Properties predicted by machine learning for materials that may not exist

[ML-DFT-HSE06] CaGeP2 in P41212: predicted band gap = 1.5 eV
[ML-HSE06+SOC] In0.1875Ga0.8125As0.6875Sb0.3125–AlSb heterointerface, coherently strained to (001)-oriented GaP (remark: this method failed a lab check): electron barrier from the first layer into the second = -0.3 eV
[ML-DFT-r2SCAN] tetragonal Sn9Y2Sr in P4/mmm: energy of formation = -0.4 eV per atom
[an ML model of a learned potential] amorphous Si72Sc22Ti6 oxynitride with 19% N: density = 2.7 g/cm³
[ML-r2SCAN+rVV10 with HSE06 band edges] Ta(110) on KMgF3(110) (cubic perovskite structure): electron barrier = 2.9 eV
[ML-DFT-r2SCAN] Bi2O3-Al2O3-ZrO2-SiO2 glass (molar ratio 50.9:21.6:19:8.6) (remark: a learned potential made the glass): static dielectric constant = 20
[ML-r2SCAN with HSE06 band edges] VP4 on ZnSe(001) (remark: this method failed a lab check): electron barrier = 1.4 eV
[ML-r2SCAN+rVV10] ScAl3 (110) (Pm-3m)/CuGaSe2 (110) (I-42d) interface (remark: this method failed a lab check): work of separation = 1.6 J/m²
[ML-HSE06+SOC] GaAs–SiGe (Ge fraction 0.4375) heterointerface, coherently strained to (110)-oriented Ge (remark: this method failed a lab check): hole barrier from the first layer into the second = -0.2 eV
[ML-r2SCAN with HSE06 band edges] rhombohedral Mg3V2O8 (magnesium orthovanadate) in R-3m, fluorine at the oxygen position (F(O)) (remark: further charges may be stable): transition level above valence band (+1/0) = 2.9 eV
[ML-DFT-HSE06] monoclinic Ge30Tl30Er2N2O16 in C2/c (remark: 4f levels left out): predicted band gap = 0.0 eV
[ML-DFT-r2SCAN] tetragonal Pd3Te2 in P-421m: energy of formation = -0.3 eV per atom